Q: What does ML-RPBE give for the (011) face of La3Pt2Zn2Si4 in Immm?
A: The Ead of N using RPBE is -0.75 eV.

Q: What does ML-r2SCAN, quasi-harmonic to first order give for Ti3ZnN in Cmcm?
A: The mean linear thermal expansion coefficient at 300 K from r2SCAN is 7.8 ×10⁻⁶ K⁻¹.

Q: What does ML-DD-RSH-CAM give for V_O in SrCdO2 in Cmcm (remark: further charges may be stable)?
A: The (1+/0) donor level above the valence band is 2.95 eV.

Q: What does ML-DFT-r2SCAN give for glassy Ta–Al–O–N (25.3 at.% Ta, 10.8 at.% Al, 32.6 at.% O and 31.3 at.% N) (remark: a learned potential made the glass)?
A: The low-frequency dielectric constant is 20.3.

Q: What does ML-r2SCAN+rVV10 give for a W(110)/Na2O(110) stack (remark: this method failed a lab check)?
A: The ideal work of separation is 1.71 J/m2.

Q: What does ML-DFT-r2SCAN give for glassy Al–Si–Y–O–N (18.4 at.% Al, 14.4 at.% Si, 7.2 at.% Y, 46.3 at.% O and 13.8 at.% N) (remark: a learned potential made the glass)?
A: The formation energy E_f is -2.70 eV per atom.

Task: estimate the ML-DFT-r2SCAN result for neutral V_N in Li6MoN4 in Pc (N-rich conditions).
Answer: formation enthalpy 3.76 eV

Q: What does ML-HSE06+SOC give for GaAs0.125P0.875/InAs on GaAs(001) (remark: this method failed a lab check)?
A: The band offset CBM(InAs) − CBM(GaAs0.125P0.875) is -0.70 eV.

Task: estimate the ML-r2SCAN with HSE06 band edges result for Sc_Ge in ordered Ge0.125Si0.875 in P-43m (remark: further charges may be stable).
Answer: (0/1-) acceptor level above the valence band 0.19 eV

Q: What does ML-r2SCAN+rVV10 give for Ba15Zn2Si3Bi4 in P2_1/m?
A: The shear modulus is 12.1 GPa.

Q: What does ML-r2SCAN+rVV10 give for CsBeScTe3 in Cmcm?
A: The predicted Eg is 1.18 eV.

Q: What does an ML model of a dielectric-dependent hybrid+SOC give for LaScO3/PbSnO3 on BaHf0.75Sn0.25O3(001) (remark: this method failed a lab check)?
A: The band offset CBM(PbSnO3) − CBM(LaScO3) is -2.52 eV.

Q: What does an ML model of a dielectric-dependent hybrid+SOC give for the SrSnO3/YLuO3 heterojunction, coherently strained to (001)-oriented GdScO3 (remark: this method failed a lab check)?
A: The band offset CBM(YLuO3) − CBM(SrSnO3) is 3.18 eV.

Q: What does ML-r2SCAN+rVV10 give for Ba(IO3)2 in Cc?
A: The hole eff. mass is 4.8 m₀.

Task: estimate the ML-r2SCAN+U and HSE06 result for Zn5NiO6 in C2/m.
Answer: static dielectric constant 18.0

Task: estimate the ML-r2SCAN+rVV10 result for a Zn(0001)/Ta-ended Ta2B(001) stack (remark: this method failed a lab check).
Answer: ideal work of separation 3.36 J/m2